| Crystal | Theory | Remark | Result |
|---|---|---|---|
| Se-Ti glass (42 at.% Ti, balance Se) | ML-r²SCAN+rVV10 | a learned potential made the glass | modulus of elasticity 58 GPa |
| titanium aluminum silicon oxide glass (Ti0.47Al0.32Si0.21O1.84) | ML-DFT-r2SCAN | a learned potential made the glass | ΔEf -3.0 eV/atom |